Estimates, from a fitted model

For each compound: ML-estimated band-gap energy [eV]; ML-estimated bulk modulus [GPa]; ML-estimated energy of formation [eV/at.]; ML-estimated coefficient of thermal conductivity [W/(m K)]
Pb3O4I2: 2.46, 45.5, -1.00, 0.85
LaSr3N3: 1.31, 65, -1.01, 1.83
Tb4Pb7Se13: 0.70, 54, -1.12, 0.82
GdTbS3: 2.09, 82, -2.32, 1.29
Dy2BAgS5: 2.30, 75, -1.46, 0.97
cubic Pb0.2Ca0.8SrZnWO6 [Fm-3m]: 3.41, 139, -2.62, 1.86
Ag2Al2GeTe6: 1.03, 31.6, -0.34, 0.74
Cl6KRb2Tb: 6.41, 17.0, -2.44, 0.93
KV2Br3O13: 2.40, 24.2, -0.86, 1.27
monoclinic K2H0.92F0.08BrO [P21/m]: 4.99, 19.0, -1.72, 1.22
Cs4P4Ge6Te3Se13: 1.66, 17.1, -0.53, 0.495
BaCdGeSe4: 2.55, 30.3, -1.07, 0.80
Ho4Ge2S3O7: 3.26, 120, -2.86, 2.24
Tl2GaInS3Se: 2.31, 30.7, -0.64, 0.53
Ag2Ge0.1Si0.9S3: 2.59, 55, -0.47, 0.243
Ca0.5Ba0.5MgSiO4: 7.05, 104, -3.33, 2.66